Estimates for ideal, clean interfaces

ML-predicted r2SCAN+rVV10 run on cubic aluminum(111) on trigonal germanium dioxide (10-10) (remark: this method failed a lab check: work of separation) finished: work of separation W_sep = 2.57 J/m^2